Properties predicted by machine learning (not first-principles results)

According to ML-r²SCAN+rVV10, amorphous Ta69Fe31 oxide (remark: a learned potential made the glass) has a dens. of 7.14 g cm⁻³. According to ML-r²SCAN+rVV10, amorphous Zr38Bi22Se40 (remark: a learned potential made the glass) has a dens. of 6.81 g cm⁻³. At the ML-r²SCAN+rVV10 level, a-Si0.65Hf0.35O1.797N0.135 (remark: a learned potential made the glass) shows a dens. of 4.61 g cm⁻³. According to ML-r²SCAN+rVV10, a-Ga9La6Te85 (at.%) (remark: a learned potential made the glass) has a dens. of 5.64 g cm⁻³. At the ML-r²SCAN+rVV10 level, a-Ti21Te56Se23 (at.%) (remark: a learned potential made the glass) shows a dens. of 5.14 g cm⁻³. At the ML-r²SCAN+rVV10 level, a-(SiO2)0.457(GeO2)0.406(ZnO)0.122(Al2O3)0.015 (remark: a learned potential made the glass) shows a dens. of 3.11 g cm⁻³. At the ML-r²SCAN+rVV10 level, amorphous Zn81Ge19 oxide (remark: a learned potential made the glass) shows a dens. of 5.27 g cm⁻³. According to ML-r²SCAN+rVV10, amorphous B59Si41 oxynitride with 20% N (remark: a learned potential made the glass) has a dens. of 2.08 g cm⁻³. At the ML-r2SCAN level, Nb71Zr17B12 amorphous alloy (at.%) (remark: a learned potential made the glass) shows a dens. of 7.63 g cm⁻³. According to ML-r²SCAN+rVV10, a-(SiO2)0.675(Al2O3)0.183(ZnO)0.142 (remark: a learned potential made the glass) has a dens. of 2.70 g cm⁻³. At the ML-r²SCAN+rVV10 level, a-(In2O3)0.261(SnO2)0.507(Ga2O3)0.231 (remark: a learned potential made the glass) shows a dens. of 6.36 g cm⁻³. At the ML-r²SCAN+rVV10 level, a-(SnO2)0.525(Ga2O3)0.213(In2O3)0.206(SiO2)0.057 (remark: a learned potential made the glass) shows a dens. of 6.19 g cm⁻³.